Machine-learning estimates, not calculations

Task: estimate the estimated HSE06 result for Ba on Ti's site next to Ca on Ti's site in anatase (TiO2) (remark: shallow levels aren't counted).
Answer: ε(0/-2) − E_V 1.41 eV

Task: estimate the ML-estimated HSE06 result for the Be_i-N_i complex in 4H-SiC.
Answer: binding energy (positive if they attract) (Fermi level at the conduction band's bottom) 1.54 eV

Q: What does ML-HSE06 give for Ge substituting for La and the Mo-on-La substitution side by side in A-type La2O3?
A: The binding energy (positive if they attract) (Ge_La(-1) + Mo_La(0) → Ge_La–Mo_La(-1)) is 0.44 eV.

Task: estimate the surrogate HSE06 result for a single As atom replacing Zr in the first coordination shell of one Sc atom in place of a host Hf atom in HfZrO4 [Pc] (an ordered alloy) (remark: shallow levels aren't counted).
Answer: depth of the +1/0 level below the CBM 4.94 eV

Q: What does estimated HSE06 give for Be at a site normally held by Al and Sn on the Al sublattice side by side in wurtzite AlN [P63mc]?
A: The energy gain upon Be_Al(-1) + Sn_Al(+1) → Be_Al–Sn_Al(0) is 0.7 eV.

Q: What does ML-predicted HSE06 give for the Mo_Ge-Si_Ge pair in diamond-cubic Ge?
A: The charge-conserving binding energy for Mo_Ge(0) + Si_Ge(0) → Mo_Ge–Si_Ge(0) is -0.01 eV.

Task: estimate the ML-HSE06 result for Be on Si's site next to Cd on Si's site in β-Si3N4.
Answer: complex binding energy, Be_Si(0) + Cd_Si(0) → Be_Si–Cd_Si(0) 1.26 eV

Q: What does ML-predicted HSE06 give for a nearest-neighbor pair of an Y atom occupying a C site and Sn on the C site in diamond?
A: The binding energy in the neutral charge state is 1.79 eV.